Machine-learning estimates, not calculations

compound; system; functional; result
wurtzite GaN; vacant N site beside Nb in place of one Ga atom; ML-HSE06; binding energy (positive if they attract) (Fermi level at the conduction band's bottom) 2 eV
theta-Al2O3; extra Cu atom between lattice sites as a nearest neighbour of Mg on the Al sublattice; ML-estimated HSE06; E_B (neutral) 6.53 eV
polar orthorhombic HfO2; Mo_Hf substitutional defect and one S atom in place of a host O atom on neighbouring sites; surrogate HSE06; Fermi-level-dependent binding energy at the host's own trapped hole's level -2.17 eV